Output of a DFT surrogate for materials that may not exist (not calculations).

Pm-3m TbZn(100)/Fm-3m TaN(100) junction by ML-r2SCAN+rVV10 → shortest distance across the interface 2.28 Å